Surrogate-model predictions

Formula	Functional	Remark	Result
CuAlSe2(110) (I-42d)/Na2O(110) (Fm-3m)	estimated r2SCAN+rVV10	-	work of interfacial separation 1.66 J/m²
SrMg(100) (Pm-3m)/LaOS(201) (Cmce)	estimated r2SCAN+rVV10	this method failed a lab check: work of separation	work of interfacial separation 2.23 J/m²
Cu(111) on Mo-ended Mo3Si(110) (A15 structure)	estimated r2SCAN+rVV10	this method has passed no lab check, and failed one on pairs that react	work of separation (WoS) 4.1 J/m²
NdSF(001) (P4/nmm)/HgF2(111) (Fm-3m)	estimated r2SCAN+rVV10	-	work of interfacial separation 1.4 J/m²